Estimates for ideal, clean interfaces

tetragonal ZrSiO$_4$(100)/rhombohedral RbLuS$_2$(0001) by surrogate r2SCAN+rVV10 → ideal work of separation 0.31 J/m²
cubic VIr$_3$(100)/cubic Cs$_2$TeBr$_6$(100) by surrogate r2SCAN+rVV10 (remark: this method failed a lab check: work of separation) → ideal work of separation 0.58 J/m²